Please note that all values here are machine-learned estimates of the indicated method's results, not actual calculations or measurements. Some random noise has been added.

For the interface segregation energy for vanadium at an interstitial site in the interfacial region of Pt3Si/SiGe(001) (remark: an idealized interface), the estimated r2SCAN value is -2.63 eV.
Going by estimated r2SCAN, the solute segregation energy (energy with the dopant at its preferred interface site less that with it in the semiconductor) for an interstitial Co atom at the buried interface of C49-TiSi2-covered SiGe(110) (remark: an idealized interface) should be -2.8 eV.
When a single As atom replacing Si at the Si(001) face beneath a layer of Ni3Sb (relaxed from COD 1537947) (remark: an idealized interface) is treated with estimated r2SCAN, the segregation energy (final minus initial energy as the dopant leaves the semiconductor interior for the best interface site) is about -0.36 eV.
Using estimated r2SCAN, we find that the interfacial segregation energy (energy at the preferred interface site, taking the semiconductor interior as zero) for an extra Fe atom between lattice sites placed at the YGe-on-SiGe(001) interface (remark: an idealized interface) is -1.75 eV.
Question: For Ta at an interstitial site located at the Si(001)/amorphous Zr0.9Al0.1O1.95 boundary (remark: an idealized interface; a learned potential made the glass), what is the segregation energy per dopant atom in estimated r2SCAN? Answer: -0.25 eV.
When a single Na interstitial located at the SiGe(110)/ZrGe boundary (remark: an idealized interface) is treated with estimated r2SCAN, the segregation energy per atom (most stable interface position minus a position inside the semiconductor) is -0.66 eV.
As for one O atom in an interstitial position located at the SiGe(110)/HfN boundary (remark: an idealized interface), the bulk-to-interface segregation energy with estimated r2SCAN comes out at -2.1 eV.
The estimated r2SCAN prediction for the segregation energy (dopant energy at the best interface site minus that inside the semiconductor) of the Lu5Si3/Si(001) heterointerface hosting interstitial O (remark: an idealized interface) is about -1.03 eV.
Note on a substitutional Te atom sitting between the amorphous Ti0.8Si0.2O2 film and the SiGe(001) surface (remark: an idealized interface; a learned potential made the glass): segregation energy per dopant atom with estimated r2SCAN is -0.8 eV.
Estimated r2SCAN segregation energy (dopant energy at the best interface site minus that inside the semiconductor) for substitutional Ge placed at the HfGe-on-Si(111) interface (remark: an idealized interface): 0.3 eV.
In the case of the Hf2Si/SiGe(001) interface with Cl at an interstitial site (remark: an idealized interface), the solute segregation energy (energy with the dopant at its preferred interface site less that with it in the semiconductor) from estimated r2SCAN is -3.3 eV.
Estimated r2SCAN | the Fe interstitial placed at the YPt3-on-Ge(110) interface (remark: an idealized interface) | segregation energy (dopant energy at the best interface site minus that inside the semiconductor) | -2.6 eV
Estimated interface segregation energy for an extra Zn atom between lattice sites at an interface site in the Pd2Ge/Si(111) stack (remark: an idealized interface) (estimated r2SCAN): -2.28 eV.
In estimated r2SCAN, the dopant segregation energy (positive if the dopant prefers the semiconductor interior to every interface site) associated with the W interstitial at the interface between Er3Si5 and Ge(001) (remark: an idealized interface) is -2.65 eV.
For substitutional Be placed at the PdGa5-on-Si(001) interface (remark: an idealized interface), the segregation energy (dopant energy at the best interface site minus that inside the semiconductor) at the estimated r2SCAN level of theory is -1.63 eV.
Density functional theory with estimated r2SCAN puts the dopant segregation energy (best interface site relative to the semiconductor interior, negative if the interface is preferred) for an interface between Gd3Si5 and Si(110) containing H at an interstitial site (remark: an idealized interface) at -1.09 eV.
For an interstitial Ni atom located at the Ge(110)/Ni2In (relaxed from COD 7063465) boundary (remark: an idealized interface), we find the estimated r2SCAN dopant segregation energy (positive if the dopant prefers the semiconductor interior to every interface site) to be -2.28 eV.
Estimated r2SCAN predicts the best-site segregation energy for the P_Si substitutional defect at the interface of VSi2 (CrSi2 type) on SiGe(001) (remark: an idealized interface) to be -1.0 eV.
